A fitted model's guesses for materials that may not exist

ML-r2SCAN+rVV10 predicts that Ga1 I6 Na1 Sn2 in R3 has an enthalpy of formation of -0.63 eV atom⁻¹. ML-r²SCAN predicts that Al28 Ba8 Pd1 Sn3 in P42/mmc has a shear modulus G of 37.1 GPa. ML-r²SCAN predicts that amorphous Bi36Ti31Sc20Zr13 oxide (remark: a learned potential made the glass) has a static dielectric constant of 26.5. ML-HSE06 gives As6 Li1 Na3 O20 Zn3 in P21 a high-frequency dielectric constant of 2.74. ML-r²SCAN predicts that the (010) surface of O12 Sc4 Ti3 in P1 has a surface energy σ of 1.18 J/m². ML-PBEsol gives Sc2MgZrN in P4/mmm a bulk modulus B_0 of 107 GPa. ML-r²SCAN predicts that B4 In1 Ir3 Pd2 in C2/m has an enthalpy of formation of -0.27 eV atom⁻¹. ML-r²SCAN gives Ag2 S1 Se3 Y2 in Cm a static relative permittivity of 17.5. ML-r²SCAN predicts that Al1 Re1 Si3 Ti1 in Amm2 has a bulk modulus B_0 of 181 GPa. ML-PBEsol gives the (110) surface of Ge1 In3 Na2 in Cm a workfunction of 3.33 eV. ML-r2SCAN+D4 gives Hf1 Nb3 Sb2 Te12 in C2/m a shear modulus G of 16.9 GPa. ML-r2SCAN+rVV10 gives the W(110)/tungsten carbide-structured TaN(10−10) interface (remark: this method failed a lab check) a work of interfacial separation per unit area of 3.68 J/m². an ML model of a dielectric-dependent hybrid+SOC gives the interface of LaScO3 with La0.5Y0.5Sc0.5Lu0.5O3 (substrate: PrScO3(001)) (remark: this method failed a lab check) a VBO (LaScO3 relative to La0.5Y0.5Sc0.5Lu0.5O3) of -0.28 eV. ML-r2SCAN+rVV10 with HSE06 band edges gives F-43m SiC(110) on P42/mnm SnO2(100) a VBO (SiC relative to SnO2) of 2.00 eV. ML-r²SCAN predicts that a-SiO2/(Be,Sm)O_x/a-HfO2 (Be:Sm = 75:25 in the interlayer) (remark: a learned potential made the glass; this method failed a lab check; the HfO2 is largely crystalline) has a threshold-voltage change (ΔV_TH) of -0.114 V. ML-r2SCAN+rVV10 with HSE06 band edges gives a tetragonal InBi(001) contact on MoS3(001) (P4/nmm) (remark: this method failed a lab check) a φ_Bn of 0.17 eV.